Surrogate-model predictions

## orthorhombic zirconium digermanide (010) on a hexagonal yttrium diboride (11$\bar{2}$0) substrate
ML-estimated r²SCAN+rVV10 results
work of separation per unit area: 2.86 J m⁻²

## NaCl-type terbium arsenide (100) on a monoclinic Ni$_3$Sn$_4$(001) substrate
ML-estimated r²SCAN+rVV10 results
work of separation per unit area: 1.3 J m⁻²